Q: What does ML-DFT-r2SCAN give for MnCuGaAl in Pmmm?
A: The reflectance (450 nm) is 49.4 %.

Q: What does ML-DFT-r2SCAN give for AuRh3CuMn in P312, #149?
A: The reflectance (450 nm) is 62.8 %.

Task: estimate the ML-DFT-r2SCAN result for ZnNb7Sc4C12 in P-3m1, #164.
Answer: reflectance (450 nm) 42.9 %

Q: What does ML-DFT-r2SCAN give for ZnAu4Al3 in I4/mmm, #139?
A: The reflectance (450 nm) is 80.2 %.

Task: estimate the ML-DFT-r2SCAN result for AuPdSnCu2Hf7 in P3m1, #156.
Answer: reflectance (450 nm) 48.1 %

Task: estimate the ML-DFT-r2SCAN result for SrY2Rh3 in P4/mmm.
Answer: reflectance (450 nm) 35.7 %

Task: estimate the ML-DFT-r2SCAN result for Sc12SnGe2Pd3Ru6 in P4/mmm, #123.
Answer: reflectance (450 nm) 41.3 %

Task: estimate the ML-DFT-r2SCAN result for Ni2LaIn in Amm2, #38.
Answer: reflectance (450 nm) 52.2 %

Q: What does ML-DFT-r2SCAN give for CuFe3Si4 in P4/mmm, #123?
A: The reflectance (450 nm) is 44.2 %.

Q: What does ML-DFT-r2SCAN give for Cu6Zr5Ba in Immm, #71?
A: The reflectance (450 nm) is 42.4 %.

Task: estimate the ML-DFT-r2SCAN result for InZnMg2Ba in I-4m2, #119.
Answer: reflectance (450 nm) 55.2 %

Task: estimate the ML-DFT-r2SCAN result for Zr3V4Ga2SO2 in P4/nmm.
Answer: reflectance (450 nm) 50.3 %

Q: What does ML-DFT-r2SCAN give for Al2RhCu6 in P-62m, #189?
A: The reflectance (450 nm) is 54.3 %.

Task: estimate the ML-DFT-r2SCAN result for LaV2Pt in P4/mmm.
Answer: reflectance (450 nm) 55.7 %

Q: What does ML-DFT-r2SCAN give for Pt2Al3Si4 in C2/m, #12?
A: The reflectance (450 nm) is 51.0 %.

Task: estimate the ML-DFT-r2SCAN result for SrSc13Cu2 in Pm.
Answer: reflectance (450 nm) 50.4 %

Task: estimate the ML-DFT-r2SCAN result for Ba5Sr15Zn4Au8 in Cm.
Answer: reflectance (450 nm) 52.3 %

Task: estimate the ML-DFT-r2SCAN result for MgPd6Co in P4/mmm, #123.
Answer: reflectance (450 nm) 62.0 %

Task: estimate the ML-DFT-r2SCAN result for In2Pt2Pd in C2/c, #15.
Answer: reflectance (450 nm) 49.3 %

Q: What does ML-DFT-r2SCAN give for AlMg3Ca4 in P4/mmm, #123?
A: The reflectance (450 nm) is 59.7 %.

Q: What does ML-DFT-r2SCAN give for Cr2Mg6Nd2Ge9 in P2, #3?
A: The reflectance (450 nm) is 53.1 %.

Q: What does ML-DFT-r2SCAN give for Co3RhPd in Cmcm?
A: The reflectance (450 nm) is 63.3 %.

Q: What does ML-DFT-r2SCAN give for SnZr6Mg in P-1, #2?
A: The reflectance (450 nm) is 54.1 %.

Task: estimate the ML-DFT-r2SCAN result for Ir3Zr in R-3m, #166.
Answer: reflectance (450 nm) 57.8 %

Task: estimate the ML-DFT-r2SCAN result for Pd4In4Tm3 in Immm, #71.
Answer: reflectance (450 nm) 50.0 %

Task: estimate the ML-DFT-r2SCAN result for Mg5Ga in Cmmm.
Answer: reflectance (450 nm) 86.5 %

Q: What does ML-DFT-r2SCAN give for AlAg3Sr4 in Pmm2, #25?
A: The reflectance (450 nm) is 53.1 %.

Task: estimate the ML-DFT-r2SCAN result for Ca3Cu3Tc3As3H4 in I-42m.
Answer: reflectance (450 nm) 41.1 %

Q: What does ML-DFT-r2SCAN give for Ca4Ni3Cu in Pmm2?
A: The reflectance (450 nm) is 50.8 %.

Q: What does ML-DFT-r2SCAN give for CuPtZrIn in F-43m?
A: The reflectance (450 nm) is 42.2 %.

Task: estimate the ML-DFT-r2SCAN result for La2PdZr3In2 in P3m1.
Answer: reflectance (450 nm) 51.6 %

Q: What does ML-DFT-r2SCAN give for Ir3LaSi in I4mm, #107?
A: The reflectance (450 nm) is 52.7 %.